Surrogate-model predictions

Pa-3 PdAs2(111) on R-3c Ga2O3(0001); ML-estimated r2SCAN+rVV10 (remark: this method failed a lab check: work of separation); W$_{sep}$ 1.18 J/m2
Mo(110)/Na$_{2}$Se(110); ML-estimated r2SCAN+rVV10 (remark: this method failed a lab check: work of separation); W$_{sep}$ 1.26 J/m2
Cs(100)/Rb$_{2}$Te(110); ML-estimated r2SCAN+rVV10 (remark: this method failed a lab check: work of separation); W$_{sep}$ 0.19 J/m2
TaRu(101)/TaC(100); ML-estimated r2SCAN+rVV10; W$_{sep}$ 3.41 J/m2
TiAlN$_{2}$(001) [rock salt (100)]/Hf$_{2}$Si(211); ML-estimated r2SCAN+rVV10; W$_{sep}$ 2.78 J/m2
A15 W(111)/PdGa(111); ML-estimated r2SCAN+rVV10; W$_{sep}$ 4.97 J/m2
TiAl(001)/Nb$_{3}$B$_{2}$(111); ML-estimated r2SCAN+rVV10; W$_{sep}$ 5.06 J/m2
Co(0001) on Ti-ended Ti2SC(0001) (211 MAX structure); ML-estimated r2SCAN+rVV10 (remark: this method has passed no lab check, and failed one on pairs that react); W$_{sep}$ 4.69 J/m2
Im-3m V(110) on Fm-3m Au(100); ML-estimated r2SCAN+rVV10; W$_{sep}$ 4.04 J/m2
Au(110)/ScVO$_{4}$(110); ML-estimated r2SCAN+rVV10 (remark: this method failed a lab check: work of separation); W$_{sep}$ 0.58 J/m2
TaNi2(112) on Cu2ZnGeS4(110); ML-estimated r2SCAN+rVV10 (remark: this method failed a lab check: work of separation); W$_{sep}$ 2.42 J/m2
FePt(001)/CaMg$_{2}$N$_{2}$(0001); ML-estimated r2SCAN+rVV10 (remark: this method failed a lab check: work of separation); W$_{sep}$ 1.26 J/m2